Estimates, from a fitted model

For each compound: ML-estimated formation enthalpy [eV per atom]; ML-estimated Debye temperature Θ_D [K]
LiIn$_{2}$Kr | -0.33, 196
indium trihydride (InH$_{3}$) | 0.33, 230
Cd$_{0.94}$Ni$_{0.06}$Te | -0.45, 156
Ni$_{3}$Sn$_{7}$ | -0.22, 265
PrBe | -0.06, 272
ZnAs$_{4}$ (P4$_{1}$2$_{1}$2) | -0.13, 277
Si$_{4}$Te$_{3}$O$_{14}$ | -2.23, 406
TlCu$_{3}$Se$_{2}$ | -0.22, 161
Mn3Pt2 (P-3m1) | -0.44, 314
BRh3O6 | -1.35, 506
Mn0.12Cu2.88Pt0.02O | -0.44, 281
LaSn2Au5 | -0.46, 162
KBrO$_{2}$F$_{2}$ | -1.14, 211
H$_{8}$RuO$_{8}$ | -0.88, 298
Cs$_{2}$Fe$_{6}$Ge$_{3}$PdF$_{30}$ | -2.58, 288
HoBPIO$_{4}$ | -2.61, 289
FeRh$_{2}$ (Fd$\bar{3}$m) | -0.07, 399
MgH8Br2O4 | -1.25, 299
Zn13Ni | -0.12, 330
Au$_{5}$Os$_{2}$ | 0.30, 208
KBrCl$_{2}$ | -1.19, 148
Sn$_{3}$Au$_{2}$ (P$\bar{3}$m1) | -0.15, 160
La$_{4}$P$_{3}$ | -1.51, 265
Gd$_{5}$Ru$_{2}$ | -0.28, 183